Rough figures, taken from calculations and perturbed at random

formula & system & functional & pair binding energy at total charge +1 [eV] \\
\hline
α-quartz SiO2 & one P atom in place of a host Si atom with a vacant O site as its nearest neighbour & approximate HSE06 & 0.7 \\